Values estimated by a neural network for materials that may not exist

According to ML-r2SCAN on a learned potential's paths, Co diffusing interstitially in CoSn (space group P213) (path: the easiest) has an activation energy for migration of 0.71 eV. According to ML-r2SCAN+rVV10, the (01-15) Ca2Pd3Y surface (space group R-3m) has a work function Φ of 3.08 eV. According to ML-r2SCAN+rVV10, a-Ag47Ge22Ga11Te20 (remark: a learned potential made the glass) has a mass density ρ_m of 7.37 g/cm3. According to ML-r2SCAN+rVV10, BaAs2S4 (space group P1) (at 300 kelvin) has a lattice thermal conductivity without isotope scattering of 0.66 W/(m·K). At the ML-DFT (r2SCAN) level, GeGa2 (space group P4/mmm) shows an incompressibility of 63 GPa. According to ML-r2SCAN+rVV10, Tl2In3P5 (space group R-3m) has a ΔH_f of -0.06 eV per atom. According to ML-DFT (LDA), ScVMn4 (space group F-43m) has an incompressibility of 221 GPa. According to ML-DFT (r2SCAN), amorphous Ni58P19N23 (remark: a learned potential made the glass) has a mass density ρ_m of 6.43 g/cm3. At the ML-DFT (r2SCAN) level, Al12Zn7AgIr8 (space group C2/m) shows an incompressibility of 164 GPa. According to ML-r2SCAN+rVV10, the hexagonal La(0001)/cubic MgAl2O4(100) interface, coincidence cell 2 (remark: this method failed a lab check) has a separation work of 2.45 J m-2. At the ML-DFT (r2SCAN) level, the Na impurity in Mo at T = 900 K shows a Gibbs energy of GB segregation of -1.12 eV. According to ML-HSEsol, Bi16Pb2Si10O47(O2) (space group P1) has an estimated bandgap energy of 1.99 eV.